These calculated values have been blurred a little, so none is exact.

System: Na in Al at 400 K; functional: approximate r2SCAN; grain-boundary segregation free energy ΔG_seg: -0.8 eV.
This section concerns V(Ru)-mediated Mg(Ru) diffusion in ruthenium metal (Ru), whose formation energy of a vacancy in approximate r2SCAN is 3.4 eV.
The metastable Ec − ε(0/-) obtained with approximate HSE06 for B replacing Si complexed with P replacing Si in hafnon (hafnium orthosilicate) is 0.36 eV.
The table lists the approximate r2SCAN E(impurity at interface) − E(impurity in bulk Ge) for substitutional Zn on Ge or Si sites at the Ge/Si(001) interface (2D concentration of 0.84×10¹⁴ atoms per cm²) as 0.2 eV.
In the case of N in place of Ge or Si at the interface of Si0.75Ge0.25 on Si(001) (0.84×10¹⁴ per cm²) (remark: another sort of site lies lower; the alloy is an ordered stand-in; a nearly equal site gives another shift), the segregation energy from bulk Si0.75Ge0.25 from approximate r2SCAN is about 0.00 eV.
The approximate r2SCAN (VASP, on a learned potential's structure, cutoff ev: 450, mesh ang: 32) mean segregation energy ΔE_seg per point defect for the Cu Σ9(221) GB with interstitial C at site 3 is -0.44 eV.
For the segregation energy from bulk In0.5Al0.5As of scandium substituted for aluminum or indium at the interface between In0.5Al0.5As and the InP(001) substrate (2D concentration of 1.43×10¹⁴ atoms per cm²), approximate r2SCAN yields about -0.2 eV.
In this work, the ε(-/2-) − Ev for La on Zr's site next to Ti on Zr's site in monoclinic ZrO2 (P21/c) at the approximate r2SCAN level is about 3.3 eV.
Question: For S replacing As at the interface between Al0.5Ga0.5As and the GaAs(001) substrate (2D concentration of 1.56×10¹⁴ atoms per cm²), what is the partition energy E_part (in Al0.5Ga0.5As − in GaAs) in approximate HSE06? Answer: -0.25 eV.
For Sc replacing Ga complexed with the Ga self-interstitial in gallium(III) nitride (GaN) (remark: Sc_Ga–Ga_i(+3) has rearranged away from the named sites), approximate r2SCAN gives the Eb for (Sc(Ga)-Ga(i))••• formed from Sc(Ga)× + Ga(i)••• (energy cost of separating the pair) as about 1.07 eV.
Checked the approximate r2SCAN (Ansatz, relaxing) mean segregation energy ΔE_seg per point defect for a Σ3(112) grain boundary in Mo with O in hole 1 and O in hole 2 and S for its tight atom, in a 2-fold cell and got about -1.27 eV.
Method: approximate HSE06; property: segregation energy from bulk In0.5Ga0.5As; structure: sulfur substituted for arsenic or phosphorus at the interface between In0.5Ga0.5As and the InP(001) substrate (2D concentration of 1.43×10¹⁴ atoms per cm²); value: about 0.0 eV.
Modelling Ga replacing Al complexed with Sc replacing Al in aluminium nitride (AlN) (remark: at or just beyond a band edge in HSE06) with approximate HSE06, one finds that the Ec − ε(0/-) is 0.34 eV.
Based on approximate r2SCAN (VASP, relaxed, spin orbit: False), the segregation energy with respect to a bulk site for Sb for Ge in the film (site 20, with 7 Ti, 1 Ge and 1 Si as neighbours) at a contact of amorphous Ti0.50(Si,Ge)0.50 on Si0.5Ge0.5, wide sample 6 is estimated at about -0.8 eV.
The predicted change in electron Schottky barrier height for Al for Si in plane 2 (site 3, with 1 Ti and 4 Si as neighbours) at a contact of amorphous Ti0.62Si0.38 on Si, sample 1, using approximate r2SCAN (VASP, relaxed), is 0.20 eV.
